## Sc2Nb2Ru17N4 [P63/mcm]
ML-DFT (r2SCAN) results
shear modulus G: 154 GPa